# Machine-learning estimates (not simulated directly)

1. CrRh5Pd2 (I4/mmm, No. 139): ML-r2SCAN meta-GGA estimated band gap 0.00 eV